Surrogate-model predictions

wurtzite GaN, F_N-V_N pair
functional: estimated HSE06
binding energy (positive if they attract) (F_N(0) + v_N(+1) → F_N–v_N(+1)): 0.74 eV

β-Ga2O3, Ag_i(+2)
functional: estimated r2SCAN
hopping barrier for long-range diffusion: 0.45 eV

InGaZnO4 in P2/m, first-neighbour pair formed by one Mg atom in place of a host Ga atom and Ge at a site normally held by Ga, an ordered alloy
functional: ML-predicted HSE06
binding energy (positive if they attract) (Ge_Ga(+1) + Mg_Ga(-1) → Ge_Ga–Mg_Ga(0)): 0.44 eV

bixbyite Sc2O3, Fe_Sc bound to a nearest-neighbour Sc vacancy in the +2 charge state
functional: ML-predicted r2SCAN
migration enthalpy: 2.81 eV

bixbyite In2O3, Cd_In-La_In complex
functional: ML-predicted HSE06
remark: shallow levels aren't counted
0/-1 level relative to the VBM: 0.95 eV

HfZrO4 in Pc, O_i defect paired with the Cu_i defect at nearest-neighbour distance, an ordered alloy
functional: ML-HSE06
binding energy associated with Cu_i(+1) + O_i(-2) → Cu_i–O_i(-1): 0.69 eV

α-Al2O3 in R-3c, C at a site normally held by O and the Sc_Al substitutional defect on neighbouring sites
functional: ML-HSE06
charge-conserving binding energy for C_O(+2) + Sc_Al(0) → C_O–Sc_Al(+2): 0.51 eV

CoSi2, Sr_Co–V_Co complex, fluorite-type
functional: ML-predicted r2SCAN
migration barrier: 2.92 eV

wurtzite BeO, cadmium in place of one beryllium atom next to a H_i interstitial
functional: surrogate HSE06
remark: shallow levels aren't counted
ε(-1/-3) − E_V: 9.13 eV

germanium, Bi substituting for Ge and an interstitial Co atom side by side
functional: surrogate HSE06
binding energy (Fermi level at the conduction band's bottom): -0.09 eV

4H-SiC, +3 state of interstitial Fe
functional: ML-predicted r2SCAN
migration barrier: 2.77 eV

wurtzite AlN in P63mc, 1NN complex of Cl substituting for N with one Si atom in place of a host N atom
functional: ML-HSE06
remark: shallow levels aren't counted
ε(+1/-1) above the valence band maximum: 5.13 eV